Ca4In2Ga8Pd3Pt3 in R3 / ML-r2SCAN / estimated band gap 0.00 eV
hexagonal Ga₂SrO₄ in P6₃ / ML-r2SCANh / estimated band gap 4.58 eV
trigonal Bi₈Zn₈Ti₃Sc₂Hf₃ in P3m1 / ML-r2SCAN / estimated band gap 0.00 eV
tetragonal SnPdCu₂S₄ in I-42m / ML-r2SCAN / estimated band gap 0.00 eV
orthorhombic MnCaGeO₄ in Pnma / ML-r2SCAN+U / estimated band gap 2.53 eV
trigonal Ni₆Ta₂Ge in P-3m1 / ML-r2SCAN / estimated band gap 0.00 eV
tetragonal MgLi₂SiC₂ in I-42d / ML-r2SCAN / estimated band gap 1.61 eV
monoclinic Sn₈Cu₂In₂Sc₃Y₃ in Cm / ML-r2SCAN / estimated band gap 0.00 eV
rhombohedral Zn₂AcLiH₈ in R-3 / ML-r2SCAN / estimated band gap 3.72 eV
monoclinic RuCoSi₂ in P2₁ / ML-r2SCAN / estimated band gap 0.00 eV
orthorhombic ZnNiCa₂Ge₂ in Ibam / ML-r2SCAN / estimated band gap 0.00 eV
triclinic Ag₆In₈Te₁₂S₃ in P1 / ML-r2SCAN+rVV10 / estimated band gap 0.68 eV